Machine-learned estimates follow: all values approximate what the named method would give, and none is a calculation or measurement. Some random noise has been added.

The ML-estimated HSE06 defect-defect binding energy for Zr on the Be sublattice immediately neighbouring a single Cr atom replacing Be in wurtzite BeO (remark: all defects neutral) is 0.7 eV.
Density functional theory with ML-estimated r2SCAN puts the relaxed work of separation (impurity left on the energetically preferred surface) for Ir(111) on wolframite-type MgWO4(010) with 0.55 ML of C trapped beneath the film (remark: not checked against measurements) at 0.3 J/m2.
[ML-estimated r2SCAN] The work of separation (relaxed separated slabs minus the joined interface, per unit area, with the impurity on its preferred side) for Ag(111) on Ta-ended tungsten carbide-type TaN(10-12) with O at a coverage of 0.83 ML between them (remark: not checked against measurements) is 0.2 J/m2.
In the ML-estimated HSE06 description of Cu at an interstitial site and Re substituting for Hf side by side in HfZrO4, the binding energy (neutral pair relative to its separate neutral parts, positive if bound) is 4.2 eV.
For F at an interstitial site at the interface between Mo (bcc) and SiGe(001) (remark: an idealized interface), the ML-estimated r2SCAN bulk-to-interface segregation energy is -0.9 eV.
We report the ML-estimated r2SCAN work of separation (relaxed separated slabs minus the joined interface, per unit area, with the impurity on its preferred side) for an overlayer of NiAl(110) on rhombohedral oxyfluoride-type YOF(0001) with 4.0e14 atoms/cm² of Mn at the buried interface (remark: not checked against measurements) as about 0.7 J/m2.
For the pairwise binding energy of substitutional Zr on the Zn site and the Na-on-Zn substitution on neighbouring sites in ZnS (F-43m) (remark: all defects neutral), ML-estimated HSE06 yields 3.91 eV.
With the ML-estimated HSE06 functional, the pair binding energy (neutral charge states, negative if unbound) for substitutional Y on the B site paired with the Cu interstitial at nearest-neighbour distance in zinc-blende BAs works out to 1.2 eV.
Turning to the 1NN complex of an extra Mn atom between lattice sites with interstitial Cl in SrTiO3, the ML-estimated HSE06 defect binding energy (pair and separate parts all uncharged, positive means bound) amounts to about 3.6 eV.
For a system consisting of the amorphous AlO1.29N0.14/Si(001) interface with one N atom in place of a host Si atom (remark: an idealized interface; a learned potential made the glass), the ML-estimated r2SCAN segregation energy (best interface site versus semiconductor bulk, negative values favour pile-up) is -1.01 eV.
The table lists the ML-estimated HSE06 stepwise interstitial binding energy for a monovacancy with two S substituted in its first shell in Ge (Fd-3m) with interstitial Na attached (remark: all defects neutral) as 2.5 eV.
The short answer is that the ML-estimated r2SCAN solute segregation energy (energy with the dopant at its preferred interface site less that with it in the semiconductor) for the N interstitial at the Si(001) face beneath a layer of Au3Cu (remark: an idealized interface) is -1.2 eV.
For a cluster of two Sn and one Sb substituted next to a vacancy in Si (Fd-3m), the ML-estimated HSE06 overall cluster binding energy (all species neutral, positive when more stable than the fully separated parts) is 3.2 eV.
For N substituting for O as a nearest neighbour of Hf at a site normally held by Ti in rutile TiO2, the binding energy (neutral pair relative to its separate neutral parts, positive if bound) at the ML-estimated HSE06 level of theory is 0.0 eV.
If you need the relaxed separation energy per unit area for TiSi(110) (FeB structure) coated with Rh(111), with O impurities at 8.1e14 cm⁻² at the boundary (remark: not checked against measurements), ML-estimated r2SCAN gives 2.6 J/m2.
When the CuPd(110)/HfO2(101) (tetragonal zirconia structure) interface with O at 1/4 monolayer coverage (remark: not checked against measurements) is treated with ML-estimated r2SCAN, the relaxed separation work is 0.84 J/m².
We report the ML-estimated r2SCAN+rVV10 relaxed film-substrate work of separation for a layer of Zn(0001) on a substrate of C49-type TiSi2(001) with 1.3e15 H atoms per square centimetre sandwiched between them (remark: this method has passed no lab check, and failed one on pairs that react) as about 0.7 J/m².
